# A fitted model's guesses for possibly hypothetical materials (not simulated directly)

When rhombohedral BaZn2P2O8 in R-3 is calculated with ML-r²SCAN+U shifted to the HSE06 gap, the estimated excess of the optical onset over the energy gap is 0.942 eV.